Example 2.3. ZrBr4 has an ML-estimated energy of formation of -1.6 eV/atom.
Example 2.3. Na₃Tl₃SiO₈ has an ML-estimated energy of formation of -1.6 eV/atom.